Learned estimates of DFT results for possibly hypothetical materials (not calculations).

Task: estimate the ML-r2SCAN+rVV10 result for As1 Fe2 Ga1 S2 Se4 (P1) (300 K).
Answer: kL (no isotope scattering) 5 W/m-K

Task: estimate the ML-DFT-r2SCAN result for the (001) face of Al2 Bi1 Rh2 Si6 Ti1 (P2/m).
Answer: workfunction 4.4 eV